ML estimates for real and hypothetical materials (not simulated directly):

monoclinic Cu7 La8 O19 in C2/c, vacancy on the O sublattice (V_O), Δμ at the growth limit of lowest defect ΔH_f by ML-r2SCAN with HSE06 band edges (remark: further charges may be stable) → formation energy with Fermi level in mid gap 0.9 eV
tetragonal Cd2 Ge1 P4 Sn1 in I-4, vacancy on the Ge sublattice (V_Ge), Δμ at the growth limit of lowest defect ΔH_f by ML-r2SCAN with HSE06 band edges (remark: further charges may be stable) → formation energy with Fermi level in mid gap 1.5 eV
monoclinic B1 Cs1 S3 in P21/c, P on the S site (P_S), Δμ at the growth limit of lowest defect ΔH_f by ML-r2SCAN with HSE06 band edges (remark: further charges may be stable) → formation energy with Fermi level in mid gap 1.5 eV
rhombohedral ordered In0.5Ga0.5P in R3m, H interstitial (H_i) by an ML model of the study of a defect (r2SCAN, against HSE06's band edges) (remark: further charges may be stable) → defect's formation energy in mid-gap, under the growth that favours it 1.7 eV
cubic Na3 S4 Ta1 in P-43m, vacancy on the S sublattice (V_S), Δμ at the growth limit of lowest defect ΔH_f by ML-r2SCAN+rVV10 with HSE06 band edges (remark: further charges may be stable) → formation energy with Fermi level in mid gap 2.4 eV
monoclinic Ba1 K4 S12 Y6 in C2/m, P on the S site (P_S) by an ML model of the study of a defect (r2SCAN+rVV10, against HSE06's band edges) (remark: further charges may be stable) → defect's formation energy in mid-gap, under the growth that favours it 1.4 eV
orthorhombic Cd1 S1 Se4 Zn4 in Imm2, Li on the Zn site (Li_Zn), Δμ at the growth limit of lowest defect ΔH_f by ML-r2SCAN with HSE06 band edges (remark: further charges may be stable) → formation energy with Fermi level in mid gap 0.0 eV
trigonal C1 N4 Zr2 in P-3m1, vanadium on the Zr site by an ML model of the study of a defect (r2SCAN, against HSE06's band edges) (remark: further charges may be stable) → defect's formation energy in mid-gap, under the growth that favours it 1.3 eV
monoclinic O8 Si3 Th1 in C2/m, As on the Si site (As_Si), Δμ at the growth limit of lowest defect ΔH_f by ML-r2SCAN with HSE06 band edges (remark: further charges may be stable) → formation energy with Fermi level in mid gap 1.2 eV
monoclinic N1 Ru1 Se1 in P21/c, vacancy on the Ru sublattice (V_Ru), Δμ at the growth limit of lowest defect ΔH_f by ML-r2SCAN with HSE06 band edges (remark: further charges may be stable) → formation energy with Fermi level in mid gap 2.3 eV
orthorhombic Cu2 Mn1 Se4 Si1 in Pmn21, vacancy on the Mn sublattice (V_Mn), Δμ at the growth limit of lowest defect ΔH_f by ML-r2SCAN+rVV10 with HSE06 band edges (remark: further charges may be stable) → formation energy with Fermi level in mid gap 0.1 eV
La3NiGaS7 in P63, S vacancy by an ML model of the study of a defect (r2SCAN, against HSE06's band edges) (remark: further charges may be stable) → defect's formation energy in mid-gap, under the growth that favours it 1.6 eV
monoclinic Bi2 O2 Te1 in C2/m, H interstitial (H_i), Δμ at the growth limit of lowest defect ΔH_f by ML-r2SCAN+rVV10 with HSE06 band edges (remark: further charges may be stable) → formation energy with Fermi level in mid gap 0.6 eV
orthorhombic Mg1 O5 Ti2 in Cmcm, N on the O site (N_O), Δμ at the growth limit of lowest defect ΔH_f by ML-r2SCAN with HSE06 band edges (remark: further charges may be stable) → formation energy with Fermi level in mid gap 2.2 eV
trigonal O2 S1 Se1 Sr2 Zn2 in P3m1, H on the O site (H_O), Δμ at the growth limit of lowest defect ΔH_f by ML-r2SCAN with HSE06 band edges (remark: further charges may be stable) → formation energy with Fermi level in mid gap 1.2 eV
orthorhombic O2 Si1 in Ibam, Ga on the Si site (Ga_Si) by an ML model of the study of a defect (r2SCAN, against HSE06's band edges, with one trapped carrier's self-interaction removed) (remark: further charges may be stable) → defect's formation energy in mid-gap, under the growth that favours it 0.8 eV